Machine-learning estimates.

Na2N2O3·H2O [Pbcm, No. 57] was studied in ML-TASK, where its estimated E_gap equals 3.7 eV. RbKAgP [P21/m] was studied in ML-r2SCAN+rVV10, where its estimated E_gap equals 1.4 eV. Fe2PdS4 [Fd-3m] was studied in ML-r2SCAN+rVV10, where its estimated E_gap equals 0.0 eV. the barium platinum gold silicide Ba2Pt4AuSi3 [P-4m2, No. 115] was studied in ML-r2SCAN, where its estimated E_gap equals 0.0 eV. intermetallic BaMg4Zn2 [Cmmm, No. 65] was studied in ML-r2SCAN, where its estimated E_gap equals 0.0 eV. Within ML-r2SCAN+U, the lanthanum yttrium titanium oxide La2YTiO6 [R-3, No. 148] is found to have an estimated E_gap of 1.6 eV. Within ML-TASK, Mg3Ga6As8 [Pmm2] is found to have an estimated E_gap of 1.4 eV. SrPb2US6 [R3] was studied in ML-r2SCAN+rVV10, where its estimated E_gap equals 1.1 eV.